Predictions of a model fitted to DFT for possibly hypothetical materials (not simulated directly)

Crystal, Space group, Theory, Predicted electronic band gap [eV]
Si₂TeSeS, #9, ML-r2SCAN+rVV10, 2.02
La₆Ga₄Ge₄Pt₁₁, #12, ML-r²SCAN, 0.00
Sr₅In₄Au, #123, ML-r²SCAN, 0.00
Mg₂Pt₃O₈, #212, ML-r²SCAN, 1.92
Ti₁₀O₁₃Bi₃, #63, ML-r²SCAN, 0.00
Ag₁₈Bi₅WSe₁₈, #1, ML-r²SCAN, 0.13
Na₁₅Li₃B₁₈TeO₃₉, #44, ML-r²SCAN, 3.85
Sr3Sn4As3, Im-3m, ML-r2SCAN+rVV10, 0.00